Estimates from a network trained on simulations (not first-principles results)

SnRh4Zn3 (space group R-3m)
functional: ML-r2SCAN
resistivity times mean free path along worst axis: 14.2 ×10⁻¹⁶ Ω m²

TbIrC2 (space group Amm2)
functional: ML-r2SCAN
daylight through a 10 nm film: 34.6 %